Surrogate-model predictions

{"formula": "HfZrO4", "sg": "Pc", "case": "Mg on Hf's site next to a vacancy of Hf, an ordered alloy", "xc": "ML-estimated DFT-HSE06", "remark": "shallow levels aren't counted", "ε(3−/4−) − Ev [eV]": 2.1}
{"formula": "monoclinic HfO₂", "sg": "P2₁/c", "case": "Be at the Hf position neighboring Nb at the Hf position (Be_Hf–Nb_Hf)", "xc": "ML-estimated DFT-HSE06", "remark": "shallow levels aren't counted", "ε(−/2−) − Ev [eV]": 4.31}
{"formula": "2H-MoS₂", "sg": "P6₃/mmc", "case": "Mg at the Mo position neighboring Nb at the Mo position (Mg_Mo–Nb_Mo)", "xc": "ML-DFT-HSE06", "remark": "shallow levels aren't counted", "ε(0/−) − Ev [eV]": 0.12}
{"formula": "beta-Ga₂O₃", "case": "As at the O position neighboring Hf at the Ga position (As_O–Hf_Ga)", "xc": "ML-predicted DFT-HSE06", "remark": "shallow levels aren't counted", "ε(4+/2+) − Ev [eV]": 1.3}